Machine-learning estimates for known or invented materials (not first-principles results):

When the PbZrO$_3$/Ca$_{0.5}$Pb$_{0.5}$SnO$_3$ heterojunction on a (001) KTaO$_3$ substrate is calculated with an ML model of a dielectric-dependent hybrid + SOC (remark: this method failed a lab check), the conduction-band offset (Ca$_{0.5}$Pb$_{0.5}$SnO$_3$ minus PbZrO$_3$) is 0.23 eV. We ran an ML model of a dielectric-dependent hybrid + SOC on the PbHfO$_3$/Sr$_{0.5}$Pb$_{0.5}$HfO$_3$ heterojunction on a (001) NaNbO$_3$ substrate (remark: this method failed a lab check) and found that its conduction-band offset (Sr$_{0.5}$Pb$_{0.5}$HfO$_3$ minus PbHfO$_3$) is 0.81 eV. When the Sr$_{0.5}$Ca$_{0.5}$Zr$_{0.75}$Hf$_{0.25}$O$_3$/BiScO$_3$ heterojunction on a (001) LaAl$_{0.5}$Ga$_{0.5}$O$_3$ substrate is calculated with an ML model of a dielectric-dependent hybrid + SOC (remark: this method failed a lab check), the conduction-band offset (BiScO$_3$ minus Sr$_{0.5}$Ca$_{0.5}$Zr$_{0.75}$Hf$_{0.25}$O$_3$) is -1.03 eV. When the β-AlIn$_{0.5}$Ga$_{0.5}$O$_3$/β-Al$_{1.25}$In$_{0.25}$Ga$_{0.5}$O$_3$ heterojunction on a (001) β-Al$_{0.25}$In$_{0.25}$Ga$_{1.5}$O$_3$ substrate is calculated with an ML model of a dielectric-dependent hybrid + SOC (remark: this method failed a lab check), the conduction-band offset (β-Al$_{1.25}$In$_{0.25}$Ga$_{0.5}$O$_3$ minus β-AlIn$_{0.5}$Ga$_{0.5}$O$_3$) is 0.47 eV. We ran an ML model of a dielectric-dependent hybrid + SOC on the SrSnO$_3$/Ca$_{0.5}$Pb$_{0.5}$Sn$_{0.5}$Ti$_{0.5}$O$_3$ heterojunction on a (001) SrTiO$_3$ substrate (remark: this method failed a lab check) and found that its conduction-band offset (Ca$_{0.5}$Pb$_{0.5}$Sn$_{0.5}$Ti$_{0.5}$O$_3$ minus SrSnO$_3$) is 0.61 eV. We ran an ML model of a dielectric-dependent hybrid + SOC on the PbHf$_{0.75}$Sn$_{0.25}$O$_3$/SrHfO$_3$ heterojunction on a (001) KNbO$_3$ substrate (remark: this method failed a lab check) and found that its conduction-band offset (SrHfO$_3$ minus PbHf$_{0.75}$Sn$_{0.25}$O$_3$) is 2.18 eV. When the BaTiO$_3$/K$_{0.5}$Ag$_{0.5}$NbO$_3$ heterojunction on a (001) Sr$_{0.5}$Pb$_{0.5}$TiO$_3$ substrate is calculated with an ML model of a dielectric-dependent hybrid + SOC (remark: this method failed a lab check), the conduction-band offset (K$_{0.5}$Ag$_{0.5}$NbO$_3$ minus BaTiO$_3$) is -0.44 eV. When the β-Al$_{0.75}$Ga$_{1.25}$O$_3$/β-AlGaO$_3$ heterojunction on a ($\bar{2}$01) β-Al$_{0.5}$In$_{0.25}$Ga$_{1.25}$O$_3$ substrate is calculated with an ML model of a dielectric-dependent hybrid + SOC (remark: this method failed a lab check), the conduction-band offset (β-AlGaO$_3$ minus β-Al$_{0.75}$Ga$_{1.25}$O$_3$) is 0.25 eV.